Estimates, from a fitted model

For each compound: ML-estimated Debye characteristic temperature [K]; ML-estimated Young's modulus [GPa]; ML-estimated heat conductivity [W/(m K)]
Ru<sub>0.85</sub>Pt<sub>0.15</sub> = 484, 433, 72
Co1.25Ge0.98Si0.02 = 403, 202, 7.2
Gd3Se3BO3 = 257, 83, 1.8
CaPtSb<sub>2</sub> = 225, 76, 13
CaPt2S3 = 234, 69, 3.5
MgSrHNO<sub>5</sub> = 407, 72, 1.6
LuPt2 = 247, 213, 11
W<sub>0.5</sub>Au<sub>0.5</sub> = 280, 241, 40
In<sub>7</sub>EuPt<sub>2</sub> (space group I4/mmm, tetragonal) = 185, 82, 20
Be13Fe = 1030, 279, 45
BaAg<sub>2</sub>SiSe<sub>4</sub> (space group I222, orthorhombic) = 176, 40.2, 0.48
Sr<sub>3</sub>Co<sub>2</sub>S<sub>6</sub> = 272, 68, 1.6
NiTeO = 256, 81, 20
YAl<sub>6</sub>Sn<sub>6</sub> (space group P6/mmm, hexagonal) = 276, 79, 22
DySiPd2 = 263, 125, 10
Be<sub>13</sub>Cd = 940, 252, 75
Zr<sub>5</sub>Bi<sub>3</sub>S = 230, 125, 4.7
NbW = 318, 225, 130
GdZn<sub>0.8</sub>Ga<sub>0.2</sub> = 229, 78, 11
SrAg<sub>2</sub>SnSe<sub>4</sub> (space group Ama2, orthorhombic) = 165, 37.1, 0.47
Al<sub>4</sub>S<sub>3</sub> = 443, 83, 3.3
LaTiC = 318, 106, 5.7
Sr<sub>2</sub>CoAs<sub>0.57</sub>W<sub>0.43</sub>O<sub>6</sub> = 407, 143, 2.1
CaMg<sub>2</sub>P<sub>2</sub> = 470, 105, 6.7